| Crystal | Theory | Remark | Gate threshold voltage shift [V] |
|---|---|---|---|
| amorphous SiO2/HfO2 with an oxide layer of 75% Y and 25% Nd | ML-r2SCAN | a learned potential made the glass; this method failed a lab check; the HfO2 is largely crystalline | -0.45 |
| amorphous SiO2/HfO2 with an oxide layer of 50% Mg and 50% Lu | ML-r2SCAN | a learned potential made the glass; this method failed a lab check; the HfO2 is largely crystalline | -0.28 |
| amorphous SiO2–HfO2 dielectric stack incorporating a layer of Be–Nb–O with cation fractions of 50% Be and 50% Nb | ML-r2SCAN | a learned potential made the glass; this method failed a lab check; the HfO2 is largely crystalline | -0.03 |
| amorphous SiO2–HfO2 dielectric stack incorporating a layer of Ce–Dy–O with cation fractions of 75% Ce and 25% Dy | ML-r2SCAN | a learned potential made the glass; this method failed a lab check; the HfO2 is largely crystalline | -0.46 |